# Output of a DFT surrogate for possibly hypothetical materials

At the ML-r²SCAN level, HoTa4Al8 in I4/mmm shows a bulk modulus of 138 GPa.
According to ML-r2SCAN+rVV10 with HSE06 band edges, the Bi2TeO6(110)/Ga4GeO8(001) heterojunction has a valence offset (film less substrate) of 0.44 eV.
According to ML-HSE06, Ca3TeSe2 in Pmmn has an electronic permittivity of 5.29.
At the ML-r²SCAN level, Ba2Pt4SnP3 in Cm shows a formation energy of -0.89 eV/atom.
According to ML-r²SCAN, Bi9Br5O6F10 in Pnma (T = 300 K) has an isotopically pure lattice thermal conductivity of 0.86 W/(m K).
According to ML-r2SCAN+rVV10, In0.74Sn0.19Mg0.07Ox glass (remark: a learned potential made the glass) has a density of 6.66 g/cm³.
According to ML-r2SCAN+rVV10 with HSE06 band edges, the interface between Zr(0001) and Sr-ended SrZrO3(010) (orthorhombic perovskite type) has an electron barrier of 0.80 eV.
At the ML-HSE06 level, Te0.61Si0.16S0.15As0.08 glass (remark: a learned potential made the glass) shows an estimated gap without tail states of 1.62 eV.
According to ML-r2SCAN+rVV10, the interface between Al3Sc(111) and Mo-ended Mo3Si(110) (A15 type) (remark: this method failed a lab check) has a work of separation of 3.81 J/m².
At the ML-r2SCAN+rVV10 level, the (110) facet of Ni3Ge2 in Cmcm shows a work function of 4.83 eV.
At the ML-r2SCAN+rVV10 level, the (001) facet of K2HgI2Cl2 in P2_1/m shows a surface energy of 0.17 J/m2.
According to ML-r2SCAN+rVV10, LaSe(100)/CuAu(001) (remark: this method failed a lab check) has a work of separation of 2.05 J/m².
According to ML-r2SCAN+rVV10, ML SnSe2/W(111) has a unrelaxed work of separation of 6.38 J/m².
According to ML-HSE06, LiZn2InS4 in I-4 has an estimated band gap of 3.13 eV.
At the ML-r²SCAN level, Hf and Ti on each other's sites in HfTi3Se in Pnma (charge: 0) shows an energy to exchange two nearby atoms of 0.62 eV.
According to ML-HSE06, CaSn3Br8 in R-3m has an estimated band gap of 2.88 eV.
According to ML-r²SCAN, Ca2ReSnN5 in Fd-3m has a formation energy of -0.56 eV/atom.
According to ML-r²SCAN, the (Na_Mg + Mg_Na) defect complex in NaMgNbO4 in Pnma (charge: 0) has an energy to exchange two nearby atoms of 1.01 eV.
According to ML-r2SCAN+rVV10, CaLa2ZrSeS5 in P-1 has an estimated band gap of 1.70 eV.
At the ML-r2SCAN+rVV10 with HSE06 band edges level, the interface between Sr(001) and LiF(001) (rock salt type) shows an electron barrier of 4.06 eV.
According to ML-r2SCAN+rVV10 with HSE06 band edges, a Ta-site vacancy in Na6TaSbS8 in P-4 (growth conditions giving the lowest defect formation energy) (remark: further charges may be stable) has a formation energy with Fermi level in mid gap of 1.75 eV.
At the ML-r²SCAN level, the (010) facet of Nb5GaC2 in Immm shows a work function of 3.53 eV.
According to an ML model of the study of a defect (r2SCAN+rVV10, against HSE06's band edges), Dy on Ag's site in Ag3InGa2Se6 in I-4 (remark: further charges may be stable) has a defect's formation energy in mid-gap, under the growth that favours it of 1.65 eV.
According to ML-r2SCAN+rVV10, the (130) facet of PdHfN2 in P4_2/m has an ionization potential of 4.43 eV.